Estimated by a model fitted to DFT

[estimated r2SCAN+rVV10] Zr3Al3C5(0001) [P63/mmc] on top of ThO2(111) [Fm-3m] (remark: this method failed a lab check: work of separation): work of separation per unit area = 1.3 J/m2
[estimated r2SCAN+rVV10] Pd(001) on BiOCl(001) (matlockite structure) (remark: this method failed a lab check: a work of adhesion's change between two substrates): interface separation energy = 0.7 J/m2
[estimated r2SCAN+rVV10] CaGeN2(110) [I-42d] on top of GeSb2Te4(0001) [R-3m]: work of separation per unit area = 0.4 J/m2
[estimated r2SCAN+rVV10] P63mc MoN(11-20) on P63/mmc ScAl3C3(0001) (remark: this method failed a lab check: work of separation): work of separation per unit area = 2.2 J/m2
[estimated r2SCAN+rVV10] GeO2(100) [P42/mnm] on top of K2PtS2(001) [Immm]: work of separation per unit area = 0.5 J/m2
[estimated r2SCAN+rVV10] NaTaO3(001) with a Sr(111) overlayer (remark: this method failed a lab check: a work of adhesion's change between two substrates): interface separation energy = 1.1 J/m2
[estimated r2SCAN+rVV10] Fm-3m Ag(111) on R-3c GaF3(0001) (remark: this method failed a lab check: work of separation): work of separation per unit area = 0.5 J/m2
[estimated r2SCAN+rVV10] TiC(100) [Fm-3m] on top of CuInSe2(101) [I-42d] (remark: this method failed a lab check: work of separation): work of separation per unit area = 0.8 J/m2
[estimated r2SCAN+rVV10] Te2O5(100) [P21] on top of Sr2TiO4(001) [I4/mmm]: work of separation per unit area = 0.9 J/m2
[estimated r2SCAN+rVV10] Pm-3m CsAu(110) on F-43m AlSb(110): work of separation per unit area = 0.7 J/m2
[estimated r2SCAN+rVV10] TiH2(112) [I4/mmm] on top of OsAl2(001) [I4/mmm] (remark: this method failed a lab check: work of separation): work of separation per unit area = 2.3 J/m2
[estimated r2SCAN+rVV10] CoPt(001) [P4/mmm] on top of SrHg(110) [Pm-3m]: work of separation per unit area = 2.8 J/m2
[estimated r2SCAN+rVV10] Pnma GdGaO3(100) on Fddd Sc2Se3(001): work of separation per unit area = 1.4 J/m2
[estimated r2SCAN+rVV10] CrB4(100) [Pnnm] on top of GaP(110) [F-43m] (remark: this method failed a lab check: work of separation): work of separation per unit area = 2.9 J/m2
[estimated r2SCAN+rVV10] tetragonal zirconia-structured HfO2(101) with a Ru(0001) overlayer (remark: this method failed a lab check: a work of adhesion's change between two substrates): interface separation energy = 1.7 J/m2
[estimated r2SCAN+rVV10] P6/mmm YB2(10-10) on P42/nmc Nb4O5(201): work of separation per unit area = 3.1 J/m2
[estimated r2SCAN+rVV10] CrSBr(001) [Pmmn] on top of SnO2(110) [P42/mnm]: work of separation per unit area = 0.3 J/m2
[estimated r2SCAN+rVV10] P63/mmc Ru(0001) on Fm-3m SnTe(100) (remark: this method failed a lab check: work of separation): work of separation per unit area = 2.2 J/m2
[estimated r2SCAN+rVV10] Hf5Si3(0001) [P63/mcm] on top of La2GeI2(0001) [R-3m] (remark: this method failed a lab check: work of separation): work of separation per unit area = 1.1 J/m2
[estimated r2SCAN+rVV10] Fm-3m NdSe(100) on I41/amd CaCrO4(101) (remark: this method failed a lab check: work of separation): work of separation per unit area = 1.8 J/m2
[estimated r2SCAN+rVV10] ZrN(100) [Fm-3m] on top of ScPtSb(100) [F-43m] (remark: this method failed a lab check: work of separation): work of separation per unit area = 1.9 J/m2
[estimated r2SCAN+rVV10] Im-3m Mo(100) on P6/mmm LaGa2(10-11): work of separation per unit area = 3.1 J/m2
[estimated r2SCAN+rVV10] F-43m GaP(110) on I-42d ZnSnP2(110): work of separation per unit area = 2 J/m2
[estimated r2SCAN+rVV10] F-43m SiC(110) on Cmc21 Bi2SiO5(100): work of separation per unit area = 3.1 J/m2
[estimated r2SCAN+rVV10] Au(111) [Fm-3m] on top of Tl(10-10) [P63/mmc]: work of separation per unit area = 1.5 J/m2
[estimated r2SCAN+rVV10] V3Sb(100) [Pm-3n] on top of BeS(100) [F-43m] (remark: this method failed a lab check: work of separation): work of separation per unit area = 2.5 J/m2
[estimated r2SCAN+rVV10] TlSbTe2(01-12) [R-3m] on top of RbTbSe2(10-14) [R-3m]: work of separation per unit area = 0.4 J/m2
[estimated r2SCAN+rVV10] NdCd(110) [Pm-3m] on top of BaSnO3(100) [Pm-3m] (remark: this method failed a lab check: work of separation): work of separation per unit area = 2.4 J/m2
[estimated r2SCAN+rVV10] Dy(10-10) [P63/mmc] on top of TbAs(100) [Fm-3m]: work of separation per unit area = 1.8 J/m2
[estimated r2SCAN+rVV10] ZrB12(111) [Fm-3m] on top of Tl2O(0001) [R-3m] (remark: this method failed a lab check: work of separation): work of separation per unit area = 0.8 J/m2
[estimated r2SCAN+rVV10] Im-3m Li(100) on R-3m PdCoO2(0001): work of separation per unit area = 4.9 J/m2
[estimated r2SCAN+rVV10] KBr(110) with an AgMg(110) overlayer (remark: this method failed a lab check: a work of adhesion's change between two substrates): interface separation energy = 0.3 J/m2